Estimated by a model fitted to DFT

[ML-predicted HSE06] InGaZnO4 (space group P2/m), one Sn atom in place of a host Zn atom and substitutional Sn on the Ga site side by side, an ordered alloy: binding energy (positive if they attract) (Sn_Ga(+1) + Sn_Zn(+1) + e⁻ → Sn_Ga–Sn_Zn(+1)) = -0.27 eV
[ML-HSE06] rutile SnO2, nearest-neighbor pair of W substituting for Sn and a Ga atom occupying a Sn site: pair binding energy at total charge +1 = 1.06 eV
[surrogate HSE06] α-Al2O3, complex of a beryllium interstitial and a Li_i interstitial: binding energy of the complex formed via Be_i(0) + Li_i(-1) → Be_i–Li_i(-1) = 0.95 eV
[ML-HSE06] α-quartz SiO2 (space group P3221), interstitial F atom immediately neighbouring a single Lu atom replacing Si: energy gain upon Lu_Si(-1) + F_i(0) → Lu_Si–F_i(-1) = 1.24 eV
[ML-estimated HSE06] bixbyite In2O3, substitutional Ca on the In sublattice next to substitutional N on the O sublattice: pair binding energy at total charge +3 = 1.99 eV
[ML-HSE06] wurtzite AlN (space group P63mc), As on N's site next to interstitial K: binding energy (positive if they attract) (Fermi level at mid-gap) = 0.2 eV
[surrogate HSE06] alpha-GaN, Ge replacing a Ga atom next to a Ta atom occupying a Ga site: stabilization energy of the pair in Ge_Ga(+1) + Ta_Ga(+2) → Ge_Ga–Ta_Ga(+3) = -0.88 eV
[ML-predicted HSE06] 4H-SiC (space group P63mc), complex of O substituting for C and a Pd_C substitution: stabilization energy of the pair in O_C(0) + Pd_C(-1) → O_C–Pd_C(-1) = 1.7 eV
[ML-HSE06] quartz-type GeO2, Fe_Ge substitutional defect with the Fe interstitial as its nearest neighbour: binding energy (positive if they attract) (Fe_Ge(0) + Fe_i(+1) → Fe_Ge–Fe_i(+1)) = 1.52 eV
[ML-predicted HSE06] monoclinic HfO2, Na_i defect with substitutional Al on the Hf site as its nearest neighbour: binding energy (positive if they attract) (Fermi level at the host's own trapped hole's level) = 0.47 eV
[ML-estimated HSE06] bixbyite Y2O3, C on O's site next to Ca on Y's site: pair binding energy (C_O(0) + Ca_Y(-1) → C_O–Ca_Y(-1)) = 0.22 eV
[ML-predicted hybrid DFT (HSE06)] 2H-molybdenum disulfide (space group P6₃/mmc), interstitial H neighboring interstitial vanadium: pair binding energy (neutral defects, energy released on pairing) = 1.6 eV
[estimated HSE06] baddeleyite (ZrO2), C at a site normally held by Zr adjacent to a single Nb atom replacing Zr: binding energy for all-neutral constituents = 0.31 eV
[surrogate HSE06] HfSiO4 (space group I41/amd), complex of C substituting for O and Cu on the Hf sublattice at nearest-neighbour separation: binding energy (positive if they attract) (Fermi level at mid-gap) = 2.51 eV
[estimated HSE06] diamond (C), Al replacing a C atom paired with a Fe interstitial: binding energy, neutral complex from neutral partners = 4.58 eV
[surrogate HSE06] wurtzite BeO (space group P63mc), Li on Be's site next to Sr on Be's site: reaction energy gain for Li_Be(0) + Sr_Be(+1) → Li_Be–Sr_Be(+1) = 0.99 eV
[ML-HSE06] cubic GaAs, substitutional Al on the Ga site as a nearest neighbour of a single Be atom replacing Ga: reaction energy gain for Al_Ga(0) + Be_Ga(-1) → Al_Ga–Be_Ga(-1) = -0.02 eV
[ML-HSE06] Hf0.5Zr0.5O2 in hafnia's polar orthorhombic form, with Hf and Zr in alternate (001) planes, silver on the zirconium site paired with a vacant hafnium site: binding energy of the neutral pair = 1.25 eV
[estimated HSE06] zinc-blende GaSb (space group F-43m), B at a site normally held by Ga and Se substituting for Sb side by side: pair binding energy for a Fermi level at the conduction band's bottom = -0.21 eV
[estimated HSE06] cuprite Cu2O, Al_Cu-Cd_Cu complex: complex binding energy, Al_Cu(0) + Cd_Cu(0) → Al_Cu–Cd_Cu(0) = 0.26 eV
[estimated HSE06] diamond-cubic Ge (space group Fd-3m), O substituting for Ge beside In replacing a Ge atom: pair binding energy at total charge 0 = 1.41 eV
[ML-predicted HSE06] silicon, nearest-neighbor pair of an extra, interstitial lithium atom and antimony in place of one silicon atom: binding energy of the complex formed via Sb_Si(+1) + Li_i(+1) → Sb_Si–Li_i(+2) = -0.4 eV
[ML-DFT-HSE06] h-BN (space group P63/mmc), P on B's site next to interstitial vanadium (V, which isn't a vacancy): E_bind ((P_B–vanadium_i)^{+2} formed from P_B^{+1} + vanadium_i^{+1}, positive if bound) = 0.19 eV
[ML-predicted HSE06] B1 MgO, Ga on Mg's site next to P on Mg's site: binding energy (positive if they attract) (between neutral defects) = 1.68 eV
[surrogate HSE06] zinc-blende AlAs, complex of Cl substituting for As and P substituting for As: pair binding energy for a Fermi level at mid-gap = 0.06 eV
[ML-predicted HSE06] bulk 2H-WSe2, one Hf atom in place of a host W atom paired with the Ni_i defect at nearest-neighbour distance: binding energy of the complex formed via Hf_W(-1) + Ni_i(+1) → Hf_W–Ni_i(0) = 0.8 eV
[ML-estimated HSE06] β-Si3N4 (space group P63/m), Mn substituting for Si and a single C atom replacing N side by side: binding energy (positive if they attract) (C_N(-1) + Mn_Si(-1) → C_N–Mn_Si(-2)) = -0.66 eV
[estimated HSE06] ZrSiO4 (space group I41/amd), S_O substitutional defect and La occupying one Si site on neighbouring sites: binding energy (positive if they attract) (La_Si(0) + S_O(+4) → La_Si–S_O(+4)) = 3.19 eV
[ML-estimated HSE06] zinc-blende InP, Sn at a site normally held by In next to the Li_i defect: energy lowering upon pairing, Sn_In(+1) + Li_i(+1) + 2 e⁻ → Sn_In–Li_i(0) = -0.3 eV
[surrogate HSE06] CuAu-I ordered InGaAs2, substitutional Y on the Ga sublattice beside a Fe atom occupying a Ga site, an ordered alloy: binding energy for E_F pinned at the conduction band's bottom = 0.04 eV
[ML-estimated HSE06] beta-Ga2O3 (space group C2/m), Zn_Ga-C_i pair: binding energy of the +3 complex = 0.58 eV
[ML-HSE06] wurtzite ZnO, Y_Zn substitution beside F in place of one O atom: binding energy (positive if they attract) (between neutral defects) = -0.54 eV